# Approximate values from a learned model for materials that may not exist (not calculations)

| Crystal | Space group | Method | Remark | Result |
|---|---|---|---|---|
| ordered Sr2Mg0.5Cd0.5As2 | P-1 | ML-r2SCAN meta-GGA | - | electron DOS effective mass 0.23 m_0 |
| Os(0001) on W2B(101) (CuAl2 structure) | - | ML-r²SCAN+rVV10 | this method failed a lab check | effective work of adhesion min(W_sep, 2γ_metal) 6 J m-2 |